Estimates, from a fitted model

Columns: ML-estimated band gap [eV]; ML-estimated bulk modulus [GPa]; ML-estimated thermal conductivity [W/(m K)]; ML-estimated melting point [K]; ML-estimated formation enthalpy [eV/atom]
La₁.₆Tb₀.₄TeO₆ is 4.14 130 2.36 2100 -2.84
KGaCo₄S₈ is 0.87 69 3.02 1300 -0.69
RbLu(TeO₃)₂ is 3.71 35 1.26 1200 -2.03
Ba(AlSe2)2 is 4.19 32 1.41 1500 -1.56
Sb₅Br₀.₉₈Cl₀.₀₂O₇ is 2.89 31 1.35 940 -1.39
IrSb₂.₇Ga₀.₃Pt₀.₀₀₄ is 0.35 110 4.33 1400 -0.35
Sm₂SrO₄ is 5.04 110 2.03 2400 -3.58
Zn₀.₉Sb₀.₁O is 3.21 140 5.7 1800 -1.74